Estimated by a model fitted to DFT

Task: estimate the ML-r2SCAN+rVV10 result for cubic CuBr (110) deposited on chalcopyrite MgGeP2 (101).
Answer: interfacial work of separation 0.82 J/m²

Task: estimate the ML-r2SCAN+rVV10 result for rhombohedral RbLaS2 (0001) deposited on cubic PbSe (111).
Answer: interfacial work of separation 0.83 J/m²

Task: estimate the ML-r2SCAN+rVV10 result for tetragonal Mo2N (001) deposited on cubic YMg (100).
Answer: interfacial work of separation 2.71 J/m²

Task: estimate the ML-r2SCAN+rVV10 result for Fd-3m SrPd2(111) on Pm-3m VRh3(110).
Answer: interfacial work of separation 3.14 J/m²

Task: estimate the ML-r2SCAN+rVV10 result for trigonal Se (10-10) deposited on trigonal SrMg2Bi2 (0001).
Answer: interfacial work of separation 0.62 J/m²

Q: What does ML-r2SCAN+rVV10 give for rock-salt NbN (100) deposited on cubic ScNiSb (100) (remark: this method failed a lab check: work of separation)?
A: The interfacial work of separation is 1.83 J/m².

Task: estimate the ML-r2SCAN+rVV10 result for Pm-3n V3Sb(110) on P3121 BiPO4(10-10) (remark: this method failed a lab check: work of separation).
Answer: interfacial work of separation 2.57 J/m²

Task: estimate the ML-r2SCAN+rVV10 result for cubic Ir (111) deposited on cubic ZrB12 (100).
Answer: interfacial work of separation 4.88 J/m²

Task: estimate the ML-r2SCAN+rVV10 result for cubic Ca (111) deposited on cubic K2SnCl6 (110) (remark: this method failed a lab check: work of separation).
Answer: interfacial work of separation 2.15 J/m²

Q: What does ML-r2SCAN+rVV10 give for P63/mmc Zr(10-10) on Immm Nb3B4(001)?
A: The interfacial work of separation is 4.35 J/m².

Task: estimate the ML-r2SCAN+rVV10 result for monoclinic PbTi3O7 (100) deposited on orthorhombic perovskite YScO3 (100).
Answer: interfacial work of separation 1.49 J/m²

Task: estimate the ML-r2SCAN+rVV10 result for trigonal Ti2O (0001) deposited on hexagonal LaCu2 (10-10).
Answer: interfacial work of separation 3.48 J/m²

Task: estimate the ML-r2SCAN+rVV10 result for orthorhombic ZrPtGe (100) deposited on NaCl-type InTe (100).
Answer: interfacial work of separation 2.27 J/m²

Q: What does ML-r2SCAN+rVV10 give for cubic LuS (100) deposited on orthorhombic ZrSi (010)?
A: The interfacial work of separation is 2.1 J/m².

Q: What does ML-r2SCAN+rVV10 give for tetragonal CoPt (100) deposited on cubic RuSi (100) (remark: this method failed a lab check: work of separation)?
A: The interfacial work of separation is 3.73 J/m².

Task: estimate the ML-r2SCAN+rVV10 result for P63/mmc Ti(0001) on I-42d CuInS2(103) (remark: this method failed a lab check: work of separation).
Answer: interfacial work of separation 3.57 J/m²

Task: estimate the ML-r2SCAN+rVV10 result for cubic NiMnSb (110) deposited on tetragonal Sn (100).
Answer: interfacial work of separation 1.49 J/m²

Q: What does ML-r2SCAN+rVV10 give for Pm-3n Nb3Ge(100) on Im-3m Fe(100)?
A: The interfacial work of separation is 3.71 J/m².

Q: What does ML-r2SCAN+rVV10 give for B2 YbIn (110) deposited on cubic PbSe (110) (remark: this method failed a lab check: work of separation)?
A: The interfacial work of separation is 1.23 J/m².

Task: estimate the ML-r2SCAN+rVV10 result for an Ir (001) coating on InTaO4 (010) (remark: this method failed a lab check: a work of adhesion's change between two substrates).
Answer: interfacial work of separation 1.69 J/m²

Q: What does ML-r2SCAN+rVV10 give for cubic La (100) deposited on orthorhombic Ca2Sn (001) (remark: this method failed a lab check: work of separation)?
A: The interfacial work of separation is 1.25 J/m².

Task: estimate the ML-r2SCAN+rVV10 result for Pm-3m Ni3Ge(110) on Fm-3m Rh(111).
Answer: interfacial work of separation 4.44 J/m²

Task: estimate the ML-r2SCAN+rVV10 result for Pnma PtGe(001) on Pm-3m LaZn(110).
Answer: interfacial work of separation 2.51 J/m²

Q: What does ML-r2SCAN+rVV10 give for rhombohedral Bi (0001) deposited on D03 LaMg3 (111)?
A: The interfacial work of separation is 1.52 J/m².

Task: estimate the ML-r2SCAN+rVV10 result for Im-3m Li(100) on P6222 TaGe2(10-10).
Answer: interfacial work of separation 2.16 J/m²

Q: What does ML-r2SCAN+rVV10 give for cubic Ir (111) deposited on cubic Ca3SnO (110) (remark: this method failed a lab check: work of separation)?
A: The interfacial work of separation is 2.13 J/m².

Q: What does ML-r2SCAN+rVV10 give for cubic HfW2 (111) deposited on hexagonal YCu5 (11-21)?
A: The interfacial work of separation is 4.1 J/m².

Q: What does ML-r2SCAN+rVV10 give for cubic Fe3O4 (111) deposited on B2 HoHg (110)?
A: The interfacial work of separation is 2.95 J/m².

Q: What does ML-r2SCAN+rVV10 give for orthorhombic Fe3Al2Si4 (010) deposited on β-DyH2 (110)?
A: The interfacial work of separation is 2.33 J/m².

Q: What does ML-r2SCAN+rVV10 give for cubic LaCd (111) deposited on rhombohedral AlF3 (0001) (remark: this method failed a lab check: work of separation)?
A: The interfacial work of separation is 1.71 J/m².

Task: estimate the ML-r2SCAN+rVV10 result for C2/m CoGe(001) on Fm-3m Au(100).
Answer: interfacial work of separation 2.65 J/m²

Task: estimate the ML-r2SCAN+rVV10 result for cubic TiN (100) deposited on orthorhombic GeSe (100) (remark: this method failed a lab check: work of separation).
Answer: interfacial work of separation 0.83 J/m²